formula & theory & remark & E$_{c}$ − E$_{F}$ at the interface [eV] \\
\hline
Co(10$\bar{1}$0)/1L-α-In$_{2}$Se$_{3}$ (tetrahedral In down) & ML-r²SCAN+rVV10 with HSE06 band edges & this method failed a lab check & 0.20 \\
Sb(0001)/1L-PtS$_{2}$ & ML-r²SCAN+rVV10 with HSE06 band edges & this method failed a lab check & 0.45 \\
Sb(0001)/1L-WS$_{2}$ & ML-r²SCAN+rVV10 with HSE06 band edges & this method failed a lab check & 0.40 \\
monolayer GeS on Cr(100) & ML-r²SCAN+rVV10 with HSE06 band edges & this method failed a lab check & 1.08 \\
NiSi$_{2}$(110)/1L-GaSe & ML-r²SCAN+rVV10 with HSE06 band edges & this method failed a lab check & 1.31 \\
Re(10$\bar{1}$0)/1L-ZrSe$_{2}$ & ML-r²SCAN+rVV10 with HSE06 band edges & this method failed a lab check & 0.43 \\
IrTe$_{2}$/1L-MoSe$_{2}$ & ML-r²SCAN+rVV10 with HSE06 band edges & this method failed a lab check & 0.98 \\
Cu$_{3}$Au(111)/1L-ZrSe$_{3}$ & ML-r²SCAN+rVV10 with HSE06 band edges & this method failed a lab check & 0.27 \\